Estimated by a model fitted to DFT

Fm-3m Au(110) on Ibam V6Si5(110) by surrogate r2SCAN+rVV10 => work of separation 2.75 J/m^2
P42/mnm IrO2(110) on Fm-3m K2O(110) by surrogate r2SCAN+rVV10 (remark: this method failed a lab check: work of separation) => work of separation 2.08 J/m^2
tetragonal dititanium nitride (210)/tetragonal TiAlN2(001) [rock salt (100)] by surrogate r2SCAN+rVV10 => work of separation 3.35 J/m^2
face-centered cubic platinum(111)/B2 PrCd(111) by surrogate r2SCAN+rVV10 => work of separation 3.98 J/m^2
rutile-type ruthenium dioxide (101)/titanium dioxide (100) (P42/mnm) by surrogate r2SCAN+rVV10 (remark: this method failed a lab check: work of separation) => work of separation 0.65 J/m^2
hexagonal cobalt(0001)/cubic ScPt(110) by surrogate r2SCAN+rVV10 => work of separation 3.26 J/m^2
tantalum nitride (10-10) (P-6m2)/B2 thorium monotelluride (100) by surrogate r2SCAN+rVV10 => work of separation 3.33 J/m^2
cubic Sc3InN(111)/rhombohedral PtTe(0001) by surrogate r2SCAN+rVV10 => work of separation 1.84 J/m^2
Pm-3m YMg(100) on Im-3m Cs(100) by surrogate r2SCAN+rVV10 => work of separation 0.53 J/m^2
fcc copper(110)/tetragonal niobium arsenide (101) by surrogate r2SCAN+rVV10 => work of separation 2.67 J/m^2
tetragonal Ba2Nb5O9(001)/tantalum nitride (10-10) (P-62m) by surrogate r2SCAN+rVV10 => work of separation 2.57 J/m^2
B1 terbium monotelluride (100)/monoclinic bismuth diselenide (10-1) by surrogate r2SCAN+rVV10 (remark: this method failed a lab check: work of separation) => work of separation 1.16 J/m^2
hexagonal SrIn2P2(0001)/rhombohedral sodium yttrium sulfide (0001) by surrogate r2SCAN+rVV10 => work of separation 0.42 J/m^2
hexagonal NbAu2(10-11)/monoclinic tantalum triselenide (001) by surrogate r2SCAN+rVV10 => work of separation 1.42 J/m^2
monoclinic molybdenum ditelluride (001)/tetragonal magnesium fluoride (101) by surrogate r2SCAN+rVV10 (remark: this method failed a lab check: work of separation) => work of separation 0.22 J/m^2
orthorhombic Ba2ZnAs2(010)/tetragonal barium hydride iodide (001) by surrogate r2SCAN+rVV10 => work of separation 0.32 J/m^2
orthorhombic scandium monogermanide (111)/orthorhombic silver(III) oxide (110) by surrogate r2SCAN+rVV10 (remark: this method failed a lab check: work of separation) => work of separation 6.19 J/m^2
Pm-3m LaMg(100) on P-421m BaTe3(001) by surrogate r2SCAN+rVV10 (remark: this method failed a lab check: work of separation) => work of separation 2.51 J/m^2
Pm-3m TmMg(100) on C2/m Pt3Si(10-1) by surrogate r2SCAN+rVV10 => work of separation 4.33 J/m^2
cubic ScPd3(111)/cubic scandium trialuminide (111) by surrogate r2SCAN+rVV10 => work of separation 3.74 J/m^2
nickel(111) on a B-terminated aluminium diboride-structured magnesium diboride (10−14) substrate by surrogate r2SCAN+rVV10 (remark: this method has passed no lab check, and failed one on pairs that react) => work of separation 3.18 J/m^2
cubic SrTl(100)/orthorhombic Pt2Ge3(100) by surrogate r2SCAN+rVV10 => work of separation 2.1 J/m^2
cubic thallium bromide (100)/cubic aluminum phosphide (100) by surrogate r2SCAN+rVV10 => work of separation 0.7 J/m^2
cubic MgAu(110)/cubic scandium dodecaboride (110) by surrogate r2SCAN+rVV10 => work of separation 2.35 J/m^2
orthorhombic Y3Ge4(001)/face-centered cubic thorium(111) by surrogate r2SCAN+rVV10 => work of separation 2.06 J/m^2
cubic hafnium carbide (100)/C15 PrPt2(111) by surrogate r2SCAN+rVV10 => work of separation 2.46 J/m^2
Cmcm Pd3Te2(010) on Fm-3m MnS(100) by surrogate r2SCAN+rVV10 (remark: this method failed a lab check: work of separation) => work of separation 0.95 J/m^2
Fm-3m LuS(100) on Cmce CoGe2(201) by surrogate r2SCAN+rVV10 => work of separation 2.03 J/m^2
cubic Ir3Ge7(110)/tetragonal dimolybdenum nitride (101) by surrogate r2SCAN+rVV10 => work of separation 4.33 J/m^2
face-centered cubic thorium(100)/orthorhombic strontium hafnate (010) by surrogate r2SCAN+rVV10 (remark: this method failed a lab check: work of separation) => work of separation 1.39 J/m^2
tetragonal tin(100)/orthorhombic Ca3VN3(001) by surrogate r2SCAN+rVV10 (remark: this method failed a lab check: work of separation) => work of separation 1.24 J/m^2
P63/mmc Sr(10-10) on Im-3m V(100) by surrogate r2SCAN+rVV10 => work of separation 1.53 J/m^2